Machine-learning estimates, not calculations

rutile SnO2 in P42/mnm, Ge on Sn's site next to Mn on Sn's site by ML-estimated HSE06 => binding energy (positive if they attract) (Ge_Sn(0) + Mn_Sn(0) → Ge_Sn–Mn_Sn(0)) 0.07 eV
wurtzite GaN, F–Ga complex (F(i)–Ga(i)) by surrogate HSE06 (remark: shallow levels aren't counted) => transition level above valence band (+2/0) 2.57 eV
m-HfO2, C–W complex (C(O)–W(Hf)) by surrogate HSE06 => binding energy (positive if they attract) (C_O(+3) + W_Hf(+1) → C_O–W_Hf(+4)) 0.51 eV
diamond-cubic Si, Ni interstitial migration, 2+ charge state by ML-predicted r2SCAN => migration barrier 0.6 eV
bixbyite In2O3, Ag–Ca complex (Ag(In)–Ca(In)) by ML-HSE06 => binding energy (positive if they attract) (Ag_In(+1) + Ca_In(0) → Ag_In–Ca_In(+1)) 0.85 eV
ZnO in P63mc, In migration by the interstitial mechanism, wurtzite, charge +3 by ML-HSE06 => migration barrier 1.12 eV
α-Al2O3 in #167, Fe–Cu complex (Fe(Al)–Cu(i)) by ML-HSE06 => binding energy (positive if they attract) (Fe_Al(0) + Cu_i(+1) → Fe_Al–Cu_i(+1)) 0.54 eV
SiC in P63mc, Re migration by the vacancy mechanism, 4H, on C's site, paired with a vacancy of C, charge +1 by ML-predicted r2SCAN => migration barrier 5.49 eV